Cu5Si in Cm
functional: ML-r²SCAN
shear modulus of elasticity: 52 GPa